ML estimates for possibly hypothetical materials

Q: What does ML-DD-RSH-CAM give for a Mg_Sr center in SrF2 (strontium difluoride) [Pnma, orthorhombic] (remark: further charges may be stable)?
A: The trap level E_t − E_v (+1/0) is 3.49 eV.

Q: What does ML-DD-RSH-CAM give for interstitial Li in HgCdO2 [R-3m] (remark: further charges may be stable)?
A: The trap level E_t − E_v (+1/0) is 2.68 eV.

Task: estimate the ML-HSE result for a Cl_O center in Ga4TiO8 [C2/m, monoclinic] (remark: further charges may be stable).
Answer: trap level E_t − E_v (+1/0) 3.54 eV

Task: estimate the ML-r2SCAN+rVV10 with HSE06 band edges result for Bi vacancy in Hf2FeNiBi2 [I-42d] (remark: further charges may be stable).
Answer: trap level E_t − E_v (+1/0) 0.51 eV

Task: estimate the ML-r2SCAN+rVV10 with HSE06 band edges result for a Ba_i center in Ba4Sb2O [I4/mmm, tetragonal] (remark: further charges may be stable).
Answer: trap level E_t − E_v (+1/0) 1.21 eV

Q: What does ML-HSE give for a V_Te center in BiYTe3 [Cmcm, orthorhombic] (remark: further charges may be stable)?
A: The trap level E_t − E_v (+1/0) is 0.68 eV.

Task: estimate the ML-r2SCAN with HSE06 band edges result for an O_F center in KAsF6 (potassium hexafluoroarsenate(V)) [R-3m, rhombohedral] (remark: further charges may be stable).
Answer: trap level E_t − E_v (+1/0) 1.42 eV

Q: What does ML-HSE give for an As_Ge center in Cs3GeS3 [C2/m, monoclinic] (remark: further charges may be stable)?
A: The trap level E_t − E_v (+1/0) is 1.78 eV.